Estimated by a model fitted to DFT

According to ML-estimated r2SCAN+rVV10, Sr(101̄1) on a ScGe(111) substrate has a work of separation of 1.2 J m-2.
According to ML-estimated r2SCAN+rVV10, Cr₂AlC(0001) on a Ta₂AlC(0001) substrate has a work of separation of 6.1 J m-2.
At the ML-estimated r2SCAN+rVV10 level, Nb₆C₅(110) on a Li₂Se(111) substrate (remark: this method failed a lab check: work of separation) shows a work of separation of 1.6 J m-2.
According to ML-estimated r2SCAN+rVV10, VTc(110) on a Rb₂P₃(111) substrate (remark: this method failed a lab check: work of separation) has a work of separation of 1.9 J m-2.